Estimates, from a fitted model

For each compound: ML-estimated a lattice parameter [Å]; ML-estimated polycrystalline shear modulus [GPa]; ML-estimated bulk modulus [gigapascals]
RbCdFeF6 (P-31c) 7.59 19.0 39.8
ErSiZn (P6/mmm, #191) 4.205 61 88
Mn3Cu0.48In0.52N0.83 (Pm-3m, #221) 4.004 77 121
F6Mn3O6Sb4 (I-43m, #217) 8.91 25.1 66
Ge2LaNiZn (I4/mmm, #139) 4.232 49.7 95
Sr0.46Ca0.54FeO2 (P4/mmm, #123) 3.925 62 100
CuGaSTe (I-42d, #122) 5.712 30.1 68
DyGa1.5In1.5 (R-3m, #166) 4.420 29.2 67
Ga2GeN (P6_3/mmc, #194) 3.571 52 100
Fe0.6Zn0.4O (Fm-3m, #225) 4.160 55 156
CInN2 (P6_3/mmc, #194) 3.931 28.3 79
MnNa2OS2 (R-3m, #166) 4.970 20.6 40.5
Si6Co6H12O24 (R-3) 7.37 39.7 74
HfFeCo2 (Fm-3m) 5.616 74 188
Ag5CeNi2N12O24 (Pn-3) 10.50 13.6 32.9
LuPt4Zn (F-43m, #216) 7.13 75 194
AuMn3Zn (Pm-3m, #221) 4.031 57 105
F3FeTl (Pm-3m, #221) 4.285 29.0 76
Mn3Sn0.95Ge0.05 (P6_3/mmc, #194) 5.866 42.8 65
Dy3InFeS7 (P63) 9.94 30.5 68
F6MgRbV (Fd-3m, #227) 8.90 29.3 55
Nd0.7La1.3Zr2O7 (Fd-3m) 11.09 83 163
F6SnSr (R-3m, #166) 7.42 23.9 47.8
Er0.87Co1.13O3 (P63cm) 7.90 93 199
LaSn3Co (Pm-3n) 5.382 38.5 79
Si2Ba2.4Pb0.6O7 (R-3c, #167) 9.32 33.6 71
AsMgSe3 (R-3, #148) 6.51 18.2 32.0
Ag2InYb (Fm-3m) 7.18 24.1 71
Nd4RuAg (F-43m) 12.08 15.9 52
Ga2MnNi (Fm-3m, #225) 5.042 56 125
Cs2H6Hf (P-3m1, #164) 6.86 12.2 18.7
AlCuLa3S7 (P6_3, #173) 10.22 31.5 64